Estimates, from a fitted model

# ML-estimated total thermal conductivity [W/(m K)]; ML-estimated coefficient of linear thermal expansion [10⁻⁶/K]; ML-estimated heat of formation [eV/at.]; ML-estimated point of fusion [K]
Ta2CdO6 = 3.7 5.6 -2.75 2000
Dy2Zn2O5 (dysprosium zinc oxide) = 4.7 8 -2.95 2000
Ca3SnS (calcium tin sulfide) = 1.4 16 -1.36 1700
TiGeGa2S6 = 1.4 11 -0.93 1100
CaFe2As1.89P0.11 (space group I4/mmm) = 2.9 17 -0.60 1400
LiZnSe2 (lithium zinc selenide) = 4.1 14 -0.97 1200
Ag4F18Pd2S = 0.64 23 -1.50 560
Cs2O6TeTi = 1.4 17 -2.19 1400
AsDySe = 2.0 13 -1.58 1900
Ge2S5Sb2 = 1.1 15 -0.34 820
Na4CdF6 (sodium cadmium fluoride) = 2.7 28 -2.81 1100
Rb3InS4 (rubidium indium sulfide) = 0.9 27 -1.16 1100
Rb2CdSiTe4 (space group I-42m) = 0.60 30 -0.73 990
O0.8Se0.2Rh2 = 11 10 -0.29 1500
BaAg2Ge0.98Si0.02S4 (space group No. 121) = 0.60 14 -0.92 1200
Sr4GdY3O10 (strontium gadolinium yttrium oxide) = 1.4 10 -3.54 2300
Gd2Ge6Lu2S21Tb2 = 1.1 8 -1.31 1300
BaHfSe3 (barium hafnium selenide) = 0.9 13 -1.88 1800
Al0.56In0.44P (aluminum indium phosphide) = 18 4.1 -0.55 1600
Ni2OS = 10 13 -0.80 1600
intermetallic LiMg0.8Zn0.2Bi = 3.3 17 -0.48 960
TiCrAgO4 = 1.9 7.5 -2.32 1700
Cs2KRhF6 (cesium potassium rhodium fluoride) = 0.9 29 -2.65 1100
Ba5Al2As6 (barium aluminum arsenide) = 1.0 14 -1.15 1600
Rb2Sb8Zn11 = 2.0 26 -0.21 910
Cl6Se = 1.3 36 -0.31 260
ZnCr2Te4 (zinc chromium telluride) = 2.2 10 -0.47 1300
SrBaF6 = 1.4 21 -3.26 960
TiSe3 (titanium selenide) = 2.1 15 -1.01 1200
Dy2Zr2O7 = 1.9 9 -3.83 2500
Ca0.77Sr0.23F2 (calcium strontium fluoride) = 4.2 20 -4.23 1500
Ca2Ni12As7 (calcium nickel arsenide) = 7.6 14 -0.51 1400